Machine-learning estimates, not calculations

## monoclinic hafnium oxide, Be_Hf-N_O complex
ML-HSE06 results
remark: shallow levels aren't counted
(+3/+2) charge transition level above the VBM: 1.48 eV